triclinic V6Si2O13 (space group #2) was studied in ML-r2SCAN+U and HSE06, where its electronic permittivity equals 4.37.

Within ML-HSE06+SOC, the interface of In0.6875Al0.3125P0.875Sb0.125 with ZnTe on In0.625Al0.375Sb(001) (remark: this method failed a lab check) is found to have an electron barrier from the first layer into the second of 0.86 eV.

Within ML-DFT (r2SCAN), orthorhombic Li4Sc2GaSbF16 (space group #74) is found to have a formation energy of -3.35 eV/atom.

a solid solution of beryllium in tantalum at a temperature of 800 K was studied in ML-DFT (r2SCAN), where its free energy of segregation to grain boundaries equals -1.79 eV.

Within ML-HSE06+SOC, the interface of In0.5Ga0.5As0.9375Sb0.0625 with GaAs on GaAs(110) (remark: this method failed a lab check) is found to have an electron barrier from the first layer into the second of 0.30 eV.

Within ML-DFT (r2SCAN), orthorhombic Na4Sr3B4 (space group #71) is found to have a shear modulus of 8.6 GPa.

a MoPd electrode on amorphous HfSiO4 was studied in ML-DFT (r2SCAN) (remark: a learned potential made the glass), where its unrelaxed work of separation equals 0.89 J/m².

Within ML-DFT (r2SCAN), rhombohedral Ba4PoO6(11-23) (space group #167) is found to have an ionization energy of 3.02 eV.

a Ta(110)/Nb2O5(100) stack was studied in ML-r2SCAN+rVV10 (remark: this method failed a lab check), where its work of separation equals 3.63 J/m².

Within ML-DFT (r2SCAN), tetragonal LaCoRhAs2 (space group #119) is found to have a shear modulus of 42.3 GPa.

Within ML-r2SCAN+rVV10, amorphous Ge27As49Se24 (remark: a learned potential made the glass) is found to have a formation energy of 0.01 eV/atom.

Within ML-DFT (r2SCAN), cubic Ni3MgS4 (space group #215) is found to have a shear modulus of 24.2 GPa.

Within ML-DFT (r2SCAN), Au2TiIn (space group P4/mmm) is found to have a plasma frequency of 4.37 eV.

Within ML-r2SCAN+rVV10 with HSE06 band edges, the tetragonal MoO2(100)/Ca5P3O12F(0001) contact (remark: this method failed a lab check) is found to have an electron barrier of 4.92 eV.

Within an ML model of a dielectric-dependent hybrid+SOC, the interface of Sr0.5Ca0.5HfO3 with LaSc0.5In0.5O3 on LaScO3(001) (remark: this method failed a lab check) is found to have a hole barrier from the first layer into the second of -0.53 eV.

TaNi2 on Cd2SeTe(110) was studied in ML-DFT (r2SCAN), where its interface energy equals 1.16 J/m².